Surrogate-model predictions

Crystal; Method; Remark; Work of separation W_sep [J m⁻²]
NbP(001)/Hf2Si(211); ML-estimated r2SCAN+rVV10; -; 4.02
Ag(001) in contact with YTaO4(010) (M′-fergusonite type); ML-estimated r2SCAN+rVV10; this method failed a lab check: a work of adhesion's change between two substrates; 0.63
Cu(100)/Nb5N6(10-10); ML-estimated r2SCAN+rVV10; -; 3.37
Ta(100)/AgI(100); ML-estimated r2SCAN+rVV10; this method failed a lab check: work of separation; 1.8
NiB(010)/Au2O3(010); ML-estimated r2SCAN+rVV10; this method failed a lab check: work of separation; 2.06
NaH(100)/Ag2SiO3(010); ML-estimated r2SCAN+rVV10; -; 1.35
InGaSb2(100) [zincblende (110)]/AlInP2(112) [zincblende (110)]; ML-estimated r2SCAN+rVV10; -; 0.74
CoGa3(100)/KMgF3(100); ML-estimated r2SCAN+rVV10; this method failed a lab check: work of separation; 0.59
ZrAl3(001)/LaCu2(10-11); ML-estimated r2SCAN+rVV10; -; 2.59
MgTe(10-10)/SnNb2O6(100); ML-estimated r2SCAN+rVV10; -; 0.25
Cmcm BaPdS2(010) on R-3m YOF(0001); ML-estimated r2SCAN+rVV10; -; 0.37
c-BN(100)/Li3P(0001); ML-estimated r2SCAN+rVV10; -; 2.17
NbRu(101)/Co2Al9(001); ML-estimated r2SCAN+rVV10; -; 4.04
CuTe(001)/CoSi(111); ML-estimated r2SCAN+rVV10; -; 1.39
WC(10-11)/ZnTe(111)A; ML-estimated r2SCAN+rVV10; this method failed a lab check: work of separation; 1.73
RuAl(110) in contact with Al-terminated Ti3AlC2(0001) (312 MAX type); ML-estimated r2SCAN+rVV10; this method has passed no lab check, and failed one on pairs that react; 4.07
NiAl(110) in contact with IrSi(011) (MnP type); ML-estimated r2SCAN+rVV10; this method has passed no lab check, and failed one on pairs that react; 2.92
SmRh(110)/ZrN(100); ML-estimated r2SCAN+rVV10; -; 2.26
RuAl(110)/CrO2(110); ML-estimated r2SCAN+rVV10; -; 2.35
R32 Ni3Se2(01-12) on P-3m1 CaMg2Bi2(0001); ML-estimated r2SCAN+rVV10; this method failed a lab check: work of separation; 0.54
Ce(001) in contact with Si3N4(0001) (β-silicon nitride structure); ML-estimated r2SCAN+rVV10; this method failed its lab check; 2.84
P63/mmc AuSn(10-11) on P-3m1 La2O2S(0001); ML-estimated r2SCAN+rVV10; this method failed a lab check: work of separation; 0.66
Cmcm ZrTe5(010) on Cmcm Y3Ge4(001); ML-estimated r2SCAN+rVV10; -; 0.96
Ru4Si3(001)/tetragonal BaTiO3(100); ML-estimated r2SCAN+rVV10; this method failed a lab check: work of separation; 1.95
TaC(100)/RbSmSe2(10-14); ML-estimated r2SCAN+rVV10; this method failed a lab check: work of separation; 0.82
Pd16S7(110)/Cu(100); ML-estimated r2SCAN+rVV10; -; 2.97
Au(111) in contact with TiSi-terminated Ti5Si3(0001) (Mn5Si3 type); ML-estimated r2SCAN+rVV10; this method has passed no lab check, and failed one on pairs that react; 2.58
AlF3(11-20)/GeAsSe(001); ML-estimated r2SCAN+rVV10; -; 0.22
Hf(0001) in contact with YVO4(110) (zircon type); ML-estimated r2SCAN+rVV10; this method failed a lab check: a work of adhesion's change between two substrates; 2.6
ZnGeO3(0001)/MgPdF6(0001); ML-estimated r2SCAN+rVV10; -; 1.24
P6422 TaSi2(10-10) on P63/mmc Mg(0001); ML-estimated r2SCAN+rVV10; -; 1.97
Mn2Au(001)/ZnTe(100); ML-estimated r2SCAN+rVV10; this method failed a lab check: work of separation; 1.41